GeAl₄Se₈ (space group I-4m2, no. 119), neutral germanium vacancy (V_Ge), at the Ge-rich extreme / ML-r2SCAN / formation energy E_f: 2.0 eV
AgZn2AcO4 (space group I-42m), neutral O vacancy, O-rich / ML-HSE06 / formation energy E_f: 3.0 eV
MnIn (space group P4/mmm), neutral Mn vacancy, Mn-rich / ML-r2SCAN / formation energy E_f: 0.5 eV
LuInO₃ (space group R-3, no. 148), neutral oxygen vacancy (V_O), at the O-rich extreme / ML-r2SCAN / formation energy E_f: 5.1 eV
MnNiZn₆ (space group P4/mmm, no. 123), neutral manganese vacancy (V_Mn), at the Mn-rich extreme / ML-r2SCAN / formation energy E_f: 0.6 eV
BaCoGaGe₂ (space group I4mm, no. 107), neutral cobalt vacancy (V_Co), at the Co-rich extreme / ML-r2SCAN / formation energy E_f: 0.4 eV
FeN (space group F-43m, no. 216), neutral iron vacancy (V_Fe), at the Fe-rich extreme / ML-r2SCAN / formation energy E_f: 3.9 eV
Au₂SiSe₃ (space group Cc, no. 9), neutral selenium vacancy (V_Se), at the Se-rich extreme / ML-r2SCAN / formation energy E_f: 1.6 eV
BiIr₂S₆ (space group P-31m, no. 162), neutral sulfur vacancy (V_S), at the S-rich extreme / ML-r2SCAN / formation energy E_f: 1.1 eV
KLaTe₂ (space group R-3m, no. 166), neutral potassium vacancy (V_K), at the K-rich extreme / ML-r2SCAN+rVV10 / formation energy E_f: 3.6 eV
V₃IO₈ (space group P2₁/c, no. 14), neutral vanadium vacancy (Vac_V), at the V-rich extreme / ML-r2SCAN / formation energy E_f: 8.5 eV
Ag₂PbTe₃ (space group Imm2, no. 44), neutral tellurium vacancy (V_Te), at the Te-rich extreme / ML-r2SCAN+rVV10 / formation energy E_f: 0.8 eV
Ti₄AsSe₅ (space group C2/m, no. 12), neutral arsenic vacancy (V_As), at the As-rich extreme / ML-r2SCAN+rVV10 / formation energy E_f: 3.3 eV
BaPdO₂ (space group Cmcm, no. 63), neutral oxygen vacancy (V_O), at the O-rich extreme / ML-r2SCAN / formation energy E_f: 3.1 eV
La2YCoSn (space group P4/mmm), neutral Y vacancy, Y-rich / ML-r2SCAN / formation energy E_f: 1.6 eV
LaAl5 (space group Cmcm), neutral Al vacancy, Al-rich / ML-r2SCAN / formation energy E_f: 0.5 eV
La₃NdHf₄O₁₄ (space group R-3m, no. 166), neutral oxygen vacancy (V_O), at the O-rich extreme / ML-HSE06 / formation energy E_f: 6.4 eV
Y₂BaN (space group P6₃/mmc, no. 194), neutral yttrium vacancy (V_Y), at the Y-rich extreme / ML-r2SCAN / formation energy E_f: 2.4 eV
ordered GeS₀.₇₅Se₀.₂₅ (space group R3m, no. 160), neutral sulfur vacancy (V_S), at the S-rich extreme / ML-r2SCAN+rVV10 / formation energy E_f: 2.1 eV
V₁₂WOs₃ (space group Cmmm, no. 65), neutral osmium vacancy (Vac_Os), at the Os-rich extreme / ML-r2SCAN / formation energy E_f: 4.4 eV
LaCu₂Ag₃Au₂S₅ (space group P2₁2₁2₁, no. 19), neutral gold vacancy (V_Au), at the Au-rich extreme / ML-r2SCAN / formation energy E_f: 0.7 eV
PbMgGeS₄ (space group I-4, no. 82), neutral sulfur vacancy (V_S), at the S-rich extreme / ML-r2SCAN / formation energy E_f: 1.8 eV
ZnGeO₃ (space group R-3, no. 148), neutral oxygen vacancy (V_O), at the O-rich extreme / ML-HSE06 / formation energy E_f: 4.7 eV
NaHf₃N₄ (space group C2/m, no. 12), neutral nitrogen vacancy (V_N), at the N-rich extreme / ML-r2SCAN / formation energy E_f: 4.1 eV